Output of a DFT surrogate for known or invented materials

ML-r²SCAN+rVV10 with HSE06 band edges run on Mo(110) on LaScO3(001) (orthorhombic perovskite structure) finished: electron barrier = 1.69 eV
ML-r²SCAN+rVV10 with HSE06 band edges run on Pt(111)/BaO-terminated BaZrO₃(001) interface finished: electron barrier = 2.58 eV
ML-r²SCAN+rVV10 with HSE06 band edges run on Bi(0001)/GaPO₄(01−12) interface finished: electron barrier = 2.19 eV
ML-r²SCAN+rVV10 with HSE06 band edges run on Li(110)/CaWO₄(112) interface finished: electron barrier = 0.58 eV
ML-r²SCAN+rVV10 with HSE06 band edges run on RuAl(110)/MgCO₃(10−14) interface finished: electron barrier = 2.66 eV
ML-r²SCAN+rVV10 with HSE06 band edges run on Al(111)/α-cristobalite-structured SiO₂(101) interface finished: electron barrier = 3.25 eV
ML-r²SCAN+rVV10 with HSE06 band edges run on Al(001)/Si-terminated La₂SiO₅(010) interface finished: electron barrier = 1.65 eV
ML-r²SCAN+rVV10 with HSE06 band edges run on Nb(110) on In2O3(0001) (corundum structure) finished: electron barrier = -0.74 eV
ML-r²SCAN+rVV10 with HSE06 band edges run on Cu(111)/baddeleyite-structured ZrO₂(001) interface finished: electron barrier = 1.27 eV
ML-r²SCAN+rVV10 with HSE06 band edges run on Al(001) on AlF3(01−12) (rhombohedral trifluoride structure) finished: electron barrier = 1.79 eV
ML-r²SCAN+rVV10 with HSE06 band edges run on Cd(0001) on CaF2(111) (fluorite structure) finished: electron barrier = 3.48 eV
ML-r²SCAN+rVV10 with HSE06 band edges run on CoAl(110)/α-cristobalite-structured SiO₂(001) interface finished: electron barrier = 3.27 eV
ML-r²SCAN+rVV10 with HSE06 band edges run on Ga(010) on HfO2(101) (tetragonal zirconia structure) finished: electron barrier = 2.23 eV
ML-r²SCAN+rVV10 with HSE06 band edges run on CuAu(101)/corundum-structured Ga₂O₃(01−12) interface finished: electron barrier = 1.52 eV
ML-r²SCAN+rVV10 with HSE06 band edges run on TiN(001) on Ca-ended CaTiO3(010) (orthorhombic perovskite structure) finished: electron barrier = 0.22 eV
ML-r²SCAN+rVV10 with HSE06 band edges run on Pt(001)/Ta₃N₅(011) interface finished: electron barrier = 0.59 eV
ML-r²SCAN+rVV10 with HSE06 band edges run on TiN(001)/β-silicon nitride-structured Si₃N₄(10−10) interface finished: electron barrier = 3.22 eV
ML-r²SCAN+rVV10 with HSE06 band edges run on Pt(111)/Si₂N₂O(010) interface finished: electron barrier = 4.69 eV
ML-r²SCAN+rVV10 with HSE06 band edges run on Ag(111)/LaOCl(001) interface finished: electron barrier = 1.64 eV
ML-r²SCAN+rVV10 with HSE06 band edges run on NiAl(110) on MgWO4(010) (wolframite structure) finished: electron barrier = 0.63 eV
ML-r²SCAN+rVV10 with HSE06 band edges run on K(110)/ZnWO₄(010) interface finished: electron barrier = 0.18 eV
ML-r²SCAN+rVV10 with HSE06 band edges run on Sn(100)/La-terminated La₂SiO₅(010) interface finished: electron barrier = 2.42 eV
ML-r²SCAN+rVV10 with HSE06 band edges run on Pt₃Sn(111)/baddeleyite-structured HfO₂(001) interface finished: electron barrier = 2.17 eV
ML-r²SCAN+rVV10 with HSE06 band edges run on Tl(0001)/ScN(001) interface finished: electron barrier = -0.17 eV
ML-r²SCAN+rVV10 with HSE06 band edges run on Cu₃Au(111)/β-gallia-structured Ga₂O₃(010) interface finished: electron barrier = 1.43 eV
ML-r²SCAN+rVV10 with HSE06 band edges run on Fe(110)/β-silicon nitride-structured Si₃N₄(10−10) interface finished: electron barrier = 3.35 eV
ML-r²SCAN+rVV10 with HSE06 band edges run on NiAl(110)/corundum-structured In₂O₃(0001) interface finished: electron barrier = -0.61 eV
ML-r²SCAN+rVV10 with HSE06 band edges run on V(110)/ZnO(11−20) interface finished: electron barrier = -0.31 eV
ML-r²SCAN+rVV10 with HSE06 band edges run on Pd(111)/rutile-structured GeO₂(100) interface finished: electron barrier = 0.00 eV
ML-r²SCAN+rVV10 with HSE06 band edges run on Al(001) on InTaO4(010) (wolframite structure) finished: electron barrier = 0.98 eV
ML-r²SCAN+rVV10 with HSE06 band edges run on Cu₃Au(111)/WO₃(010) interface finished: electron barrier = 0.04 eV
ML-r²SCAN+rVV10 with HSE06 band edges run on Co(0001)/LaInO₃(001) interface finished: electron barrier = 1.38 eV